Estimates from a network trained on simulations.

## NbB(010) (CrB type)/Ba(110) interface
ML-r2SCAN+rVV10 results
remark: this method failed a lab check
separation work: 1.68 J/m²